- tetragonal Tb2O2Te(101) with a cubic NdPt2(100) overlayer: ML-r2SCAN+rVV10 (remark: this method failed a lab check) work of separation W_sep 1.7 J/m2
- rhombohedral CuAlO2(01-12) with an orthorhombic CuSe2(101) overlayer: ML-r2SCAN+rVV10 (remark: this method failed a lab check) work of separation W_sep 0.6 J/m2
- trigonal La2O2S(01-11) with a cubic CuBr(110) overlayer: ML-r2SCAN+rVV10 (remark: this method failed a lab check) work of separation W_sep 0.6 J/m2
- orthorhombic Nb5B6(010) with a tetragonal Si3Ge(110) [diamond structure (100)] overlayer: ML-r2SCAN+rVV10 (remark: this method failed a lab check) work of separation W_sep 4.1 J/m2
- cubic KI(100) with a rhombohedral CaSnO3(10-14) overlayer: ML-r2SCAN+rVV10 (remark: this method failed a lab check) work of separation W_sep 0.5 J/m2
- P63/mmc La(0001) on C2/m Ni3Sn4(001), fit 2: ML-r2SCAN+rVV10 (remark: this method failed a lab check) work of separation W_sep 2.5 J/m2
- hexagonal Pd2Si(11-21) with a cubic TiN(100) overlayer: ML-r2SCAN+rVV10 (remark: this method failed a lab check) work of separation W_sep 1.7 J/m2
- orthorhombic Zn2PN3(100) with a cubic TiC(100) overlayer: ML-r2SCAN+rVV10 (remark: this method failed a lab check) work of separation W_sep 1.5 J/m2
- tetragonal BaTiO3(110) with a tetragonal PdS(101) overlayer: ML-r2SCAN+rVV10 (remark: this method failed a lab check) work of separation W_sep 0.9 J/m2
- cubic HfO2(111) with a hexagonal Zn(0001) overlayer, fit 3: ML-r2SCAN+rVV10 (remark: this method failed a lab check) work of separation W_sep 0.5 J/m2
- orthorhombic Rb2S3(010) with a trigonal MgI2(01-11) overlayer: ML-r2SCAN+rVV10 (remark: this method failed a lab check) work of separation W_sep 0.4 J/m2
- tetragonal Cu2ZnSnS4(001) with a cubic YPd3(110) overlayer: ML-r2SCAN+rVV10 (remark: this method failed a lab check) work of separation W_sep 2.4 J/m2